Estimated by a model fitted to DFT

a tetragonal CuAl2(101)/tetragonal NbAs(103) stack was studied in ML-estimated r2SCAN+rVV10, where its work of separation equals 1.86 J/m².
Within ML-estimated r2SCAN+rVV10, a hexagonal NiSb(10-10)/CsCl-type PrCd(100) stack is found to have a work of separation of 2.51 J/m².
P4/mmm TiAlN2(001) [rock salt (100)] on Fm-3m SrS(100) was studied in ML-estimated r2SCAN+rVV10 (remark: this method failed a lab check: work of separation), where its work of separation equals 0.81 J/m².
Within ML-estimated r2SCAN+rVV10, an α-MoGe2(001)/rhombohedral Ni3Se2(10-11) stack is found to have a work of separation of 1.87 J/m².
Within ML-estimated r2SCAN+rVV10, an orthorhombic Nb5B6(010)/rock-salt ThP(100) stack is found to have a work of separation of 2.72 J/m².
Within ML-estimated r2SCAN+rVV10, a cubic ZrB12(111)/orthorhombic Ag3Sn(100) stack is found to have a work of separation of 2.05 J/m².
an A15 Cr3Si(100)/hexagonal Ho(10-10) stack was studied in ML-estimated r2SCAN+rVV10, where its work of separation equals 3.57 J/m².
an orthorhombic Ru5Si3(010)/tetragonal PaAs2(001) stack was studied in ML-estimated r2SCAN+rVV10, where its work of separation equals 2.94 J/m².
Within ML-estimated r2SCAN+rVV10, a hexagonal V2AlC(0001)/L-Mg2NF(001) stack (remark: this method failed a lab check: work of separation) is found to have a work of separation of 1.79 J/m².
Within ML-estimated r2SCAN+rVV10, P4/mmm TaRu(110) on I41/amd Mo2N(001) is found to have a work of separation of 4.52 J/m².
a bcc W(110)/rosiaite-type PbSb2O6(10-11) stack was studied in ML-estimated r2SCAN+rVV10 (remark: this method failed a lab check: work of separation), where its work of separation equals 2.66 J/m².
Within ML-estimated r2SCAN+rVV10, a rhombohedral Bi4Se3(0001)/hexagonal Tc(0001) stack is found to have a work of separation of 2.09 J/m².